Calculated results with some random noise added

Compound, Space group, System, Theory, Remark, Result
monoclinic zirconia, -, tantalum–vacancy complex (Ta_Zr–Vac_Zr), approximate hybrid DFT (HSE06), v_Zr can rearrange into a lower defect, "binding energy E_b (Ta_Zr^• + Vac_Zr′′′′ -> (Ta_Zr-Vac_Zr)′′′, energy cost of separating the pair) 1.28 eV"
silicon-I, -, gold–indium complex (Au_Si–In_Si), approximate hybrid DFT (HSE06), -, "binding energy E_b (Au_Si^• + In_Si′ -> (Au_Si-In_Si)^×, energy cost of separating the pair) 1.06 eV"
HfO2, Pca21, Ti on Hf's site next to a vacancy of Hf, approximate hybrid DFT (HSE06), the host may rearrange around Ti_Hf–v_Hf(0); Ti_Hf–v_Hf can rearrange into a lower defect; v_Hf(0) can rearrange into a lower defect; the host may rearrange around v_Hf(0); v_Hf can rearrange into a lower defect, "binding energy E_b (Ti_Hf^× + Vac_Hf^× -> (Ti_Hf-Vac_Hf)^×, energy cost of separating the pair) 0.23 eV"